# Predictions of a model fitted to DFT for real and hypothetical materials

compound & space group & case & method & remark & result \\
\hline
BiCeK2Se4 & P2/m & - & ML-r²SCAN+rVV10 & - & conduction-band effective mass 0.46 m₀ \\
B2V4O9 & P4/mmm & - & ML-r²SCAN+U & - & conduction-band effective mass 7.6 m₀ \\
Cu2Y & Cmcm & - & ML-r2SCAN & without LO-TO splitting & ω_max(Γ) 207 cm⁻¹ \\
PdV8 & I4/mmm & - & ML-r2SCAN & - & ωp 4.33 eV \\
InxGa1−xAs (x = 0.3125)–Si1−xGex (x = 0.875) heterointerface, coherently strained to (001)-oriented Ge0.96875Sn0.03125 & - & - & ML-HSE06 + spin-orbit coupling & this method failed a lab check & barrier height for electrons going from In0.3125Ga0.6875As to Si0.125Ge0.875 0.28 eV \\
a-Ag17Sb83 & - & - & ML-r²SCAN+rVV10 & a learned potential made the glass & mass per unit volume 6.69 g/cm^3 \\
HfTe3P2 & I4mm & (Hf_Te + Te_Hf) defect complex, charge: 0 & ML-r2SCAN & - & E_f (close antisite pair) 2.83 eV \\
Ni4B3 on Ga2AsSb(001) & - & - & ML-r2SCAN & - & interfacial energy per unit area (γ_int) 1.07 J m-2 \\
Si(111)–PdAs2 interface & - & - & ML-r2SCAN & - & interfacial energy per unit area (γ_int) 0.62 J m-2 \\
C & P63/mmc & dilute Ag solute & ML-r²SCAN+rVV10 & - & solution enthalpy referenced to the pure solute element 7.61 eV \\
Ba3Al2O6 & R-3c & - & ML-r2SCAN & - & G 34.4 GPa \\
Ga2GeO5 & Cmcm & Be-on-Ga substitution & ML-r²SCAN with HSE06 band edges & further charges may be stable & (1-/0) CTL above the VBM 1.52 eV \\
RaTe3 & P-421m & - & ML-r²SCAN+rVV10 & - & conduction-band effective mass 0.51 m₀ \\
orthorhombic perovskite GdGaO3(110)/cubic ZrO2(110) junction & - & - & ML-r²SCAN+rVV10 & this method failed a lab check & interfacial work of separation 2.42 J m-2 \\
Pb2ZnSi2O7 & Fmm2 & (110) surface & ML-r²SCAN+rVV10 & - & E_surf 0.94 J m-2 \\
Fm-3m HoAs(100) on R-3m Ti8C5(01-12) & - & - & ML-r²SCAN+rVV10 & this method failed a lab check & interfacial work of separation 1.91 J m-2 \\